# Learned estimates of DFT results for possibly hypothetical materials

| Crystal | Theory | Remark | Interface separation energy [J m-2] |
|---|---|---|---|
| LiCl(100) [Fm3̄m]/PrAlO₃(011̄2) [R3̄c] stack, lattice match 3 | ML-r2SCAN+rVV10 | this method failed a lab check | 0.95 |
| Fm-3m RbF(100) on Pm-3m KZnF3(100) | ML-r2SCAN+rVV10 | this method failed a lab check | 1.13 |
| HfZrO₄(001) [P2₁] [ferroelectric hafnia (100)]/LiZnN(100) [F4̄3m] stack | ML-r2SCAN+rVV10 | this method failed a lab check | 2.13 |
| GaF₃(112̄0) [R3̄c]/TaB(010) [Cmcm] stack | ML-r2SCAN+rVV10 | this method failed a lab check | 2.73 |
| PtCoO₂(011̄2) [R3̄m]/NiSb(0001) [P6₃/mmc] stack | ML-r2SCAN+rVV10 | this method failed a lab check | 2.56 |
| InSb(110) [F4̄3m]/HfSiO₄(100) [I4₁/amd] stack | ML-r2SCAN+rVV10 | this method failed a lab check | 0.58 |
| C2/c Nb2O5(100) on P21/c SrNb2O6(010) | ML-r2SCAN+rVV10 | this method failed a lab check | 1.78 |
| Cmcm YGe3(001) on P63/mmc Ru(0001) | ML-r2SCAN+rVV10 | this method failed a lab check | 3.50 |
| P4/mmm TiAl(001) on F-43m GaSb(110) | ML-r2SCAN+rVV10 | this method failed a lab check | 2.81 |
| BeF₂(101̄0) [P3₁21]/Ta₂Ni(110) [I4/mcm] stack | ML-r2SCAN+rVV10 | this method failed a lab check | 2.00 |
| P63/m Ba4Ta2O9(10-10) on Pn-3m Cu2O(111) | ML-r2SCAN+rVV10 | this method failed a lab check | 0.99 |
| TiTe₂(0001) [P3̄m1]/AuSn(0001) [P6₃/mmc] stack, lattice match 2 | ML-r2SCAN+rVV10 | this method failed a lab check | 0.84 |
| Cmcm NiB(110) on Fd-3m Si(110), fit 2 | ML-r2SCAN+rVV10 | this method failed a lab check | 2.93 |
| SrSnO₃(001) [Pnma]/Cd(0001) [P6₃/mmc] stack | ML-r2SCAN+rVV10 | this method failed a lab check | 0.96 |
| Mo₃Al₂C(110) [P4₁32]/Te₂SO₇(110) [Pmn2₁] stack | ML-r2SCAN+rVV10 | this method failed a lab check | 2.07 |
| HfTe₂(0001) [P3̄m1]/MgBr₂(0001) [P3̄m1] stack | ML-r2SCAN+rVV10 | this method failed a lab check | 0.21 |